Machine-learning estimates, not calculations

TiAlN2 (001) [P4/mmm] [rock salt (100)]/SrBi2O4 (100) [C2/m] stack by ML-predicted r2SCAN+rVV10 (remark: this method failed a lab check: work of separation) -> interface separation energy 0.88 J/m²
P4/mmm TiAlN2(001) [rock salt (100)] on P63mc KSnAs(10-10) by ML-predicted r2SCAN+rVV10 (remark: this method failed a lab check: work of separation) -> interface separation energy 0.96 J/m²
Ir2P (111) [Fm-3m]/MgAl2C2 (0001) [P-3m1] stack by ML-predicted r2SCAN+rVV10 (remark: this method failed a lab check: work of separation) -> interface separation energy 2.32 J/m²
Ir2Si (100) [Pnma]/ZrGe2 (010) [Cmcm] stack by ML-predicted r2SCAN+rVV10 -> interface separation energy 4.6 J/m²